Surrogate-model predictions

With ML-estimated HSE06, we obtain for a complex of Sn replacing a Hf atom and Sn substituting for Hf in HfO2 (space group Pca21) (remark: shallow levels aren't counted) a thermodynamic 0/-2 level above the valence band of 4.61 eV.